* K2Cu2PPbAu [Fm-3m, #225]: ML-DFT (r2SCAN) phonon free energy at 200 K -17.1 meV/atom
* ZnGa2SiN4 [Cmmm, #65]: ML-DD-r²SCANH with spin-orbit coupling DD-r2SCANH minimum direct gap minus fundamental gap 0.057 eV
* TiN(001) on ZnTiO3(0001) (ilmenite structure): ML-r²SCAN+rVV10 (remark: this method failed a lab check) work of adhesion (limited to the metal's work of cohesion) 1.09 J/m^2
* monoclinic HfZrO4(10-2) [ferroelectric hafnia (210)] deposited on MgIn2S4(100): ML-r²SCAN+rVV10 with HSE06 band edges ΔEc (HfZrO4 relative to MgIn2S4) 1.87 eV
* KScSiSe4 [P21, #4], at T = 300 K: ML-DFT (r2SCAN) thermal diffusivity of the lattice 0.61 mm²/s
* BiLaMoS6 [P21/c, #14]: ML-DFT (r2SCAN) crystal binding energy relative to isolated atoms 4.30 eV/atom
* Tc2Te3Se [P3m1], at 300 K: ML-r²SCAN+rVV10 ω at 90% κph accumulation 95 cm-1
* CaO(001) with an Au(001) overlayer: ML-r²SCAN+rVV10 equilibrium interface separation deq 2.68 Å
* Ti3InH [Pmn21]: ML-DFT (r2SCAN) magnetic moment per atom 0.001 μB/atom
* SrHfHgF10 [P31]: ML-r²SCAN shifted to the HSE06 gap static refractive index n(0) 1.67
* Cs6Be3Al4Tl3Fe2F36 [P1]: ML-r²SCAN+U bulk modulus −V(∂P/∂V) 29 GPa
* Au5Sn5Sb2 [R-3m, #166]: ML-DFT (r2SCAN) crystal binding energy relative to isolated atoms 3.26 eV/atom